Estimates, from a fitted model

Columns: ML-estimated highest zone-centre phonon frequency [cm⁻¹]; ML-estimated linear thermal expansion coefficient [10⁻⁶/K]; ML-estimated energy of formation [eV/atom]; ML-estimated thermal conductivity k [W/(m K)]; ML-estimated modulus of rigidity [GPa]
CaMg$_{1.7}$Zn$_{0.3}$N$_2$ (P$\bar{3}$m1, #164): 610, 11.3, -1.0, 4.58, 71
Mo$_{15}$O$_{19}$: 660, 7.7, -1.7, 5.5, 59
GeSb$_2$: 220, 13.7, -0.03, 8.8, 22.7
Na2Te2NiO8: 800, 18.6, -1.5, 2.95, 41.9
Pt(SO3)2: 1200, 20.2, -1.1, 5.1, 13.4
BaCsH$_3$: 790, 20.3, -0.48, 2.03, 10.8
Cu$_{1.96}$Zr$_{0.6}$Sm$_{0.4}$: 230, 13.3, -0.23, 16.9, 36.9
CaPt$_{0.9}$Ir$_{0.1}$O$_3$ (Cmcm, #63): 670, 9.0, -1.8, 6.1, 72
HfAs$_2$: 250, 10.2, -0.9, 4.65, 73
Cs$_5$FeO$_4$ (Pbca, #61): 550, 23.8, -1.5, 0.91, 9.8
Na$_3$Mn$_5$InO$_{12}$: 670, 11.5, -2.0, 3.51, 51
Tb7Se: 160, 11.3, -0.50, 3.13, 24.9
S$_8$SbV$_4$: 430, 13.8, -0.9, 1.58, 35.6
Ag2Se0.05S0.95O4: 1100, 15.9, -1.0, 0.95, 11.0
BaTa4Zn3O14: 890, 8.3, -2.8, 1.49, 64
LiFeSb: 300, 21.2, -0.33, 4.32, 27.9
Ba$_8$B$_{16}$Si$_{30}$: 710, 8.9, -0.28, 13.8, 66
YbOsO$_4$ (Pbam, #55): 720, 6.6, -2.2, 4.81, 70
Ni3As2: 290, 14.2, -0.31, 15.1, 47.9
SrCrS$_4$: 490, 13.8, -1.1, 1.77, 18.0
Nb2Sr3ZnSnO11: 820, 10.1, -2.9, 1.36, 62
K3SbO8: 820, 36.6, -1.2, 1.45, 16.5
LiBi(WO$_4$)$_2$ (I4$_1$/a, #88): 930, 11.6, -2.0, 1.61, 37.2
Al$_{12}$Co$_4$Ho$_3$: 390, 12.1, -0.54, 16.7, 78
SiW: 440, 7.0, -0.24, 28.1, 150
ZnPt3O6: 700, 7.4, -0.8, 8.2, 65
ScAs$_4$Rh$_6$ (P$\bar{6}$m2, #187): 300, 11.1, -0.71, 6.8, 66
Cs2WO2.78Cl3.22: 940, 36.2, -2.0, 0.76, 5.9
TbSBr: 300, 16.5, -2.3, 1.66, 16.8
CSnO3: 1500, 19.5, -1.5, 3.50, 14.5
Co4 Sb12 Tb1: 260, 11.5, -0.26, 4.19, 58
Rb3Cs2Gd3I2O14: 720, 19.5, -2.1, 1.31, 34.3